Machine-learning estimates, not calculations

- 4H-SiC [P63mc], As atom occupying a Si site next to interstitial Ni: surrogate HSE06 fixed-charge binding energy for As_Si(+1) + Ni_i(0) → As_Si–Ni_i(+1) 0.09 eV
- monoclinic HfO2, Lu on Hf's site next to interstitial K: ML-predicted HSE06 binding energy (attraction positive) for Lu_Hf(-1) + K_i(+1) → Lu_Hf–K_i(0) 0.35 eV
- monoclinic ZrO2 [P21/c], Hf occupying one Zr site next to one Na atom in an interstitial position: ML-HSE06 binding energy (positive if they attract) (Hf_Zr(0) + Na_i(-1) → Hf_Zr–Na_i(-1)) 0.08 eV
- θ-Al2O3, La on Al's site next to Sn on Al's site: ML-estimated HSE06 pair binding energy at total charge +1 0.12 eV
- wurtzite GaN [P63mc], Cd on Ga's site next to Na on Ga's site: surrogate HSE06 binding energy (positive if they attract) (Cd_Ga(0) + Na_Ga(+1) → Cd_Ga–Na_Ga(+1)) 0.59 eV
- wurtzite AlN [P63mc], As on N's site next to Ge on Al's site: ML-HSE06 binding energy (positive if they attract) (between neutral defects) 0.91 eV
- α-quartz SiO2, one Y atom in place of a host Si atom immediately neighbouring the Ga_Si substitutional defect: surrogate HSE06 binding energy (positive if they attract) (between neutral defects) 1.19 eV